Estimated by a model fitted to DFT

F-43m ThNiSn(110) on P2/c InNbO4(110) by estimated r2SCAN+rVV10 → work of separation 2 J/m2